Approximate values: calculated results with some random noise added.

The φBp for Ni3Zr on amorphous HfSiO4 (remark: a learned potential made the glass; doubtful), according to approximate r2SCAN with HSE06 band edges, is about 4.74 eV.
As for Al_Ga or Al_In at the In₀.₂₅Ga₀.₇₅N/GaN(0001) interface (2D concentration of 2.85×10¹⁴ atoms per cm²), the energy at the Ga site in bulk In₀.₂₅Ga₀.₇₅N relative to the main interface site with approximate HSE06 hybrid DFT comes out at 0.0 eV.
We consider Sn_Ga or Sn_In at the In₀.₂₅Ga₀.₇₅N/GaN(0001) interface (2D concentration of 2.85×10¹⁴ atoms per cm²), for which the approximate r2SCAN meta-GGA ΔE_seg (In₀.₂₅Ga₀.₇₅N bulk → interface) is about -0.01 eV.
Method: approximate HSE06 hybrid DFT; property: maximum saddle-point energy of jumps in which the solute moves; structure: C migration by the vacancy mechanism in HfO2 (Pca21, polar orthorhombic, on O's site, paired with a vacancy of O, charge 0); value: 1.3 eV.
The impurity-vacancy binding energy (positive for attraction) obtained with approximate r2SCAN meta-GGA for the palladium–vacancy pair moving on the iridium sublattice in Ir (Fm3̄m, fcc) is 0.12 eV.
Property: GB segregation energy E_seg per defect; system: a Σ11(113) Co GB with N inserted interstitially at position 1; approximate r2SCAN (Ansatz, relaxing) value: -0.3 eV.
